formula & method & remark & result \\
\hline
a-Ge46Te35Se19 & ML-r²SCAN with HSE06's shift & a learned potential made the glass; this method failed a lab check & predicted Tauc band gap 0.50 eV \\
LaGa0.5Y0.5O3/Ba0.5Sr0.5Zr0.75Sn0.25O3 heterostructure grown on Ca0.5Pb0.5SnO3(001) & an ML model of a dielectric-dependent hybrid with spin–orbit coupling & this method failed a lab check & conduction-band edge of Ba0.5Sr0.5Zr0.75Sn0.25O3 above that of LaGa0.5Y0.5O3 -1.24 eV \\